* monoclinic RbKBi<sub>2</sub>S<sub>4</sub> [C2, no. 5]: ML-r²SCAN+rVV10 estimated band gap with spin-orbit coupling 1.22 eV
* tetragonal Mg<sub>2</sub>PdIr<sub>3</sub>Si<sub>4</sub> [P-4m2, no. 115]: ML-r2SCAN meta-GGA estimated band gap with spin-orbit coupling 0.00 eV
* (O2)TbF6 [P-1]: ML-HSE06 hybrid DFT (remark: 4f levels left out) estimated band gap with spin-orbit coupling 2.24 eV
* rhombohedral MnCrFe<sub>2</sub>Cu<sub>2</sub> [R3, no. 146]: ML-r2SCAN meta-GGA estimated band gap with spin-orbit coupling 0.00 eV